Estimates for ideal, clean interfaces

Compound, Theory, Remark, Result
Pm-3m SrTl(110) on P21/m TiS3(001), estimated r²SCAN+rVV10, this method failed a lab check: work of separation, ideal work of separation (W_sep) 1.16 J m⁻²
tetragonal CuAl2(110) on cubic FeNi3(111), estimated r²SCAN+rVV10, -, ideal work of separation (W_sep) 4.1 J m⁻²
Rh(001)/IrO2(101), estimated r²SCAN+rVV10, "this method has passed no lab check, and failed one on pairs that react", separation work 3.36 J m⁻²
R-3m PdCoO2(01-12) on P6/mmm SrAg5(10-10), estimated r²SCAN+rVV10, -, ideal work of separation (W_sep) 2.01 J m⁻²
monoclinic Nb2Se(001) on cubic TiRu(110), estimated r²SCAN+rVV10, -, ideal work of separation (W_sep) 2.3 J m⁻²
orthorhombic TiGe2(111) on tetragonal Ta3B2(100), estimated r²SCAN+rVV10, -, ideal work of separation (W_sep) 3.85 J m⁻²
cubic Th(110) on cubic Nb(110), estimated r²SCAN+rVV10, -, ideal work of separation (W_sep) 2.85 J m⁻²
hexagonal Cr2AlC(0001) on cubic TaC(100), estimated r²SCAN+rVV10, -, ideal work of separation (W_sep) 3.87 J m⁻²